Estimates, from a fitted model

Each compound, then its ML-estimated bandgap [electron volts]
HgS₃Zn₂: 2.14
Ba2SmTe5Al: 1.42
Be3Bi2: 0.22
Ce₂Te₀.₉₅Mo₀.₀₅O₂ (I4/mmm): 2.05
Tl₂Cu₂Sn₀.₈Si₀.₂S₄: 1.49
Li₀.₈Cu₁.₂ZnSnS₄: 1.77
Ca₂CuO₂Br₀.₅I₁.₅: 2.02
Ba3MgSb1.9V0.1O9: 3.64
In₁.₉Sn₀.₁O₃.₀₂₆: 3.66
Ga₁.₄₃Sn₀.₅₇O₃: 3.91
Al₀.₁₂Ga₀.₃₈In₀.₅P₀.₉₆As₀.₀₄: 2.00
Cd₀.₉₉Cr₀.₀₁O: 2.41
Bi₂Te₂S₀.₉₆O₀.₀₄: 0.27
NbRbS₅Si: 1.96
AgPbSbSe₃: 0.76
ErHS: 2.58
Sr₀.₅₁La₁.₄₉FeSbO₆: 1.85
Cs₂F₄Zn: 7.54
Cs2Ni3S4: 1.39
Na0.5GePb1.75S3.92Te0.08: 1.98
O₁₂Sc₂Si₃Sr₃: 5.96
INaTe₃: 1.24
AsNb₂O₁₁Rb₃: 3.69
HoLiO₆Se₂: 5.05